Rough figures, taken from calculations and perturbed at random

Calculations on the complex formed by substitutional sulfur and substitutional antimony in diamond cubic elemental silicon with approximate HSE06 yield a binding energy of the complex for neutral defects (positive = bound) of 1.28 eV.
With approximate HSE06, we obtain for the complex formed by oxygen substituting for arsenic and silicon substituting for gallium in ZB gallium monoarsenide a binding energy of the complex for Fermi energy at the valence band edge (positive = bound) of 0.3 eV.
Calculations on the complex formed by lutetium substituting for hafnium and niobium substituting for hafnium in m-hafnium(IV) oxide with approximate HSE06 yield a binding energy of the complex for (Lu_Hf-Nb_Hf)^{•} from Lu_Hf^{×} + Nb_Hf^{•} (positive = bound) of 0.27 eV.
With approximate HSE06, we obtain for the complex formed by indium substituting for zinc and a zinc vacancy in wurtzite zinc monoxide (P63mc, No. 186) a binding energy of the complex for (In_Zn-V_Zn)^{•} from In_Zn^{•} + V_Zn^{×} (positive = bound) of 0.64 eV.
With approximate HSE06, we obtain for the complex formed by molybdenum substituting for indium and zinc substituting for indium in c-diindium trioxide a binding energy of the complex for neutral defects (positive = bound) of 2.74 eV.
With approximate HSE06, we obtain for Al on Zn's site next to a vacancy of Zn in ZnTe (F-43m) a binding energy of the complex for (Al_Zn-V_Zn)^{×} from Al_Zn^{•} + V_Zn′ (positive = bound) of -0.04 eV.
With approximate HSE06, we obtain for the complex formed by beryllium substituting for gallium and silicon substituting for gallium in β-gallium sesquioxide (C2/m, No. 12) a binding energy of the complex for Fermi level at the host's own trapped hole's level (positive = bound) of -0.45 eV.
With approximate HSE06, we obtain for the complex formed by substitutional aluminum and substitutional silicon in carbon (Fd-3m, No. 227) a binding energy of the complex for (Al_C-Si_C)′ from Al_C′ + Si_C^{×} (positive = bound) of -3.23 eV.
Calculations on the complex formed by a carbon antisite on the silicon site and magnesium substituting for silicon in 4H-carborundum with approximate HSE06 yield a binding energy of the complex for (C_Si-Mg_Si)′ from C_Si^{×} + Mg_Si′ (positive = bound) of 0.09 eV.
Calculations on N on P's site next to a vacancy of In in zinc-blende InP (F-43m) with approximate HSE06 (remark: N_P–v_In(+1) can rearrange into a lower defect; the host may rearrange around N_P–v_In(+1); N_P–v_In can rearrange into a lower defect; v_In(0) can rearrange into a lower defect; the host may rearrange around v_In(0); v_In can rearrange into a lower defect) yield a binding energy of the complex for (N_P-V_In)^{•} from N_P^{×} + V_In^{×} + h⁺ (positive = bound) of 1.38 eV.
With approximate HSE06, we obtain for the complex formed by molybdenum substituting for tungsten and a hydrogen interstitial in tungstenite (tungsten(IV) sulfide) (P63/mmc, No. 194) a binding energy of the complex for neutral defects (positive = bound) of 0.01 eV.
With approximate HSE06, we obtain for C on O's site next to Ta on Zr's site in monoclinic ZrO2 (P21/c) a binding energy of the complex for Fermi energy at the conduction band edge (positive = bound) of 0.66 eV.